Estimates, from a fitted model

# ML-estimated static dielectric constant ε(0)
Ca2Ba3B4O11 9.9
Mg3(VS4)2 9.6
Hg₂MnF₆ 8.7
Ba₀.₂₈Mg₀.₇₂O 13.1
FeMnPr₂O₆ [P2₁/c] 22.0
Mo₂Se₃O₁₂ 15.5
TaTi₀.₉Ru₀.₁CoO₆ 34.4
TaSmGeO₆ 23.9
V₂LiKO₆ 9.7
Be₂Mg₃Li₂Sb₄ 17.2
Al2TeH2SO9 8.0
W₃Mn₂O₈ 13.3
Cu₃Ga₂Ti₄Ba₂O₁₆ 24.1
CuSiSnO5 8.4
Na₀.₂₄Cr₀.₉₉Mn₁.₇₆O₄ 13.2
Nb₂Mg₄Se₉ 14.1
HoBa2Ce0.018NbSe1.509O4.527 [Fm-3m] 31.1
AgLaMoWO8 13.5
PtBr₂ [C2/m] 6.1
TiMgF₆ 5.8
SnZr₃O₈ 22.2
Y₅Na₂Si₆HO₂₁ 9.5
LaAgF4 11.1
Cs₃PrP₂O₈ 10.5